Machine-learning estimates, not calculations

Calculations on the PrCd(110)/Hf2Ge(112) interface with estimated r2SCAN+rVV10 yield an ideal work of separation of 2.5 J/m^2.